Surrogate-model predictions

We ran ML-predicted HSE06 on As on O's site next to C on O's site in beta-Ga2O3 (C2/m) (remark: shallow levels aren't counted) and found that its (3+/+) level's depth below the conduction band minimum is 1.84 eV. We ran ML-estimated HSE06 on Cr migration by the interstitial mechanism in ZnTe (F-43m) (zinc-blende, charge 0) and found that its migration barrier is 0.6 eV. When O on the Si site adjacent to Se substituting for O in HfSiO4 (hafnium silicate) (I41/amd, tetragonal) is calculated with ML-estimated HSE06 (remark: shallow levels aren't counted), the (0/-) level relative to the valence band maximum is 4.12 eV. We ran estimated HSE06 on Al on La's site next to As on La's site in hexagonal La2O3 (P-3m1) and found that its Eb (Al(La)^{-} + As(La)^{4-} ⇌ (Al(La)–As(La))^{5-}, energy cost of separating the pair) is 0.11 eV. When the Co interstitial adjacent to the F interstitial in baddeleyite-type hafnium oxide is calculated with ML-HSE06, the Eb (Co(i)^{-} + F(i)^{-} ⇌ (Co(i)–F(i))^{2-}, energy cost of separating the pair) is 0.21 eV. We ran ML-estimated HSE06 on Li substituting for Al adjacent to Si substituting for Al in alpha-alumina (R-3c, rhombohedral) and found that its Eb (Li(Al)^{+} + Si(Al)^{+} ⇌ (Li(Al)–Si(Al))^{2+}, energy cost of separating the pair) is 0.09 eV. When Cu substituting for Ga adjacent to Mg substituting for Ga in ZB gallium arsenide is calculated with estimated HSE06, the Eb (Cu(Ga)^{0} + Mg(Ga)^{-} + h⁺ ⇌ (Cu(Ga)–Mg(Ga))^{0}, energy cost of separating the pair) is 0.16 eV. When Ag substituting for Si adjacent to the F interstitial in zinc-blende SiGe (F-43m, cubic) (chemically ordered alloy) is calculated with estimated HSE06, the Eb (neutral defects, energy cost of separating the pair) is 1.02 eV. When C substituting for O adjacent to the H interstitial in alpha-tin monoxide (P4/nmm, tetragonal) is calculated with ML-estimated HSE06, the Eb (C(O)^{0} + H(i)^{+} ⇌ (C(O)–H(i))^{+}, energy cost of separating the pair) is 0.61 eV. When P substituting for Si adjacent to Zn substituting for C in 4H-silicon carbide is calculated with surrogate HSE06, the Eb (neutral defects, energy cost of separating the pair) is 3.48 eV. When Li substituting for Al adjacent to Si substituting for N in wurtzite aluminum nitride is calculated with ML-HSE06, the Eb (EF at midgap, energy cost of separating the pair) is 1.22 eV. When the H interstitial adjacent to the vanadium interstitial in zinc-blende indium phosphide (F-43m, cubic) is calculated with estimated HSE06, the Eb (H(i)^{+} + vanadium(i)^{0} ⇌ (H(i)–vanadium(i))^{+}, energy cost of separating the pair) is 0.98 eV. When vacancy-assisted diffusion of substitutional N on O sites in rhombohedral lithium tantalate (R3c, rhombohedral) (singly negative) is calculated with ML-HSE06, the migration barrier is 3.49 eV. When As substituting for O adjacent to Mo substituting for Y in cubic yttrium oxide (Ia-3, cubic) is calculated with estimated HSE06, the Eb (As(O)^{-} + Mo(Y)^{+} ⇌ (As(O)–Mo(Y))^{0}, energy cost of separating the pair) is 1.59 eV. When Zn substituting for Mg adjacent to the Li interstitial in rock-salt magnesium oxide is calculated with ML-predicted HSE06, the Eb (Zn(Mg)^{0} + Li(i)^{+} ⇌ (Zn(Mg)–Li(i))^{+}, energy cost of separating the pair) is 0.23 eV. We ran surrogate r²SCAN on Ge migration by the vacancy mechanism in SnO2 (P42/mnm) (rutile, on Sn's site, paired with a vacancy of Sn, charge -4) and found that its migration barrier is 2.28 eV. When substitutional Pd adjacent to the Cr interstitial in c-silicon is calculated with estimated HSE06, the Eb (Pd(Si)^{-} + Cr(i)^{+} ⇌ (Pd(Si)–Cr(i))^{0}, energy cost of separating the pair) is 1.36 eV. We ran ML-estimated HSE06 on Al substituting for Zr adjacent to In substituting for Zr in baddeleyite (zirconia) and found that its Eb (Al(Zr)^{0} + In(Zr)^{0} ⇌ (Al(Zr)–In(Zr))^{0}, energy cost of separating the pair) is 1.53 eV. When Ge substituting for B adjacent to Sr substituting for B in cubic boron arsenide is calculated with ML-estimated HSE06, the Eb (neutral defects, energy cost of separating the pair) is 1.34 eV. We ran ML-HSE06 on substitutional S adjacent to the O interstitial in diamond-cubic germanium and found that its Eb (S(Ge)^{+} + O(i)^{0} ⇌ (S(Ge)–O(i))^{+}, energy cost of separating the pair) is 0.47 eV. When Nb on Ti's site next to Sr on Ti's site in anatase TiO2 (I41/amd) is calculated with estimated HSE06, the Eb (EF at midgap, energy cost of separating the pair) is 0.14 eV. We ran ML-HSE06 on F substituting for O adjacent to Ge substituting for Zr in HfZrO4 (HZO) (Pc, monoclinic) (chemically ordered alloy) (remark: shallow levels aren't counted) and found that its (+/-) level relative to the valence band maximum is 3.96 eV. When Ti substituting for Sc adjacent to Zr substituting for Sc in bixbyite scandium oxide is calculated with ML-HSE06, the Eb (Ti(Sc)^{-} + Zr(Sc)^{+} ⇌ (Ti(Sc)–Zr(Sc))^{0}, energy cost of separating the pair) is 0.44 eV. When As substituting for O adjacent to Nb substituting for In in InGaZnO4 (IGZO) (P2/m, monoclinic) (chemically ordered alloy) is calculated with surrogate HSE06, the Eb (As(O)^{3+} + Nb(In)^{2+} ⇌ (As(O)–Nb(In))^{5+}, energy cost of separating the pair) is -1.22 eV.